Neither calculated nor measured, every value below is a machine-learned model's estimate of what the named method would find. Some random noise has been added.

Applied to interstitial Mo and one Pd atom in an interstitial position on neighbouring sites in Sc2O3 (Ia-3), estimated HSE06 gives the defect-pair binding energy (all species neutral, positive for attraction) as 1.1 eV.
For the C interstitial next to the Bi_O substitutional defect in TiO2 (P42/mnm), the association energy (energy released on pairing, with all species neutral) expected from estimated HSE06 is about -0.17 eV.
Entry for a complex of a single As atom replacing Mo and a single Na atom replacing Mo at nearest-neighbour separation in monolayer MoSe2 (remark: all defects neutral): estimated HSE06 defect-pair binding energy = about 0.9 eV.
As for a defect pair in θ-Al2O3 with the Ag interstitial next to the Sb_O substitutional defect, the neutral complex binding energy with estimated HSE06 comes out at about 3.0 eV.
The estimated HSE06 data give the binding energy (neutral pair relative to its separate neutral parts, positive if bound) for the nearest-neighbour pair of an interstitial Ag atom and the V_Ga defect in crystalline InGaZnO4, with Ga and Zn ordered in rows as 5.98 eV.
The estimated HSE06 result for the pair binding strength (energy by which the neutral pair lies below its separate neutral constituents) of the Ta_In substitutional defect paired with H at a site normally held by O at nearest-neighbour distance in In2O3 (Ia-3) is -0.6 eV.
Modelling one Sc atom in place of a host W atom immediately neighbouring Hf substituting for W in monolayer WSe2 with estimated HSE06, one finds that the pair stabilization energy (energy saved by combining two neutral defects into a neutral complex) is 0.72 eV.
This section concerns a complex of an extra vanadium atom between lattice sites and Ni at a site normally held by La at nearest-neighbour separation in hexagonal La2O3, whose pair binding strength (energy by which the neutral pair lies below its separate neutral constituents) in estimated HSE06 is 3.8 eV.
If estimated HSE06 is used for the nearest-neighbour pair of a single P atom replacing O and a single Te atom replacing O in β-Ga2O3, the resulting pair stabilization energy (energy saved by combining two neutral defects into a neutral complex) is about -0.08 eV.
Estimated HSE06 predicts the defect-pair binding energy for one O atom in an interstitial position directly beside Co substituting for Si in SiC (P63mc) (remark: all defects neutral) to be 1.4 eV.
Method: estimated HSE06; property: binding energy; structure: an interstitial Ta atom and an extra W atom between lattice sites side by side in BN (F-43m) (remark: all defects neutral); value: 3.8 eV.
When bulk 2H-WSe2 containing one O atom in place of a host Se atom and Co at an interstitial site as nearest neighbours (remark: all defects neutral) is treated with estimated HSE06, the pairwise binding energy is -0.2 eV.
Note that the estimated HSE06 pair binding energy (energy of the isolated neutral defects minus that of the neutral pair) for a defect pair in LaAlO3 with interstitial Pt next to C on the O sublattice is 5.1 eV.
Here the binding energy (cost of moving the two defects far apart, all species neutral) for the 1NN complex of Cu substituting for Ga with an interstitial vanadium atom in GaP is given by estimated HSE06 as about 2.8 eV.
Note that the estimated HSE06 binding energy (energy released when two neutral defects form a neutral pair) for a pair of adjacent defects in zinc-blende CdTe comprising Co at an interstitial site and the Au_i defect is 1.43 eV.
What does estimated HSE06 give for the pair dissociation energy (energy needed to split the neutral pair into isolated neutral defects) of the Zn_La substitutional defect and one Te atom in place of a host O atom in adjacent positions in the La2O3 (P-3m1) lattice? 1.8 eV.
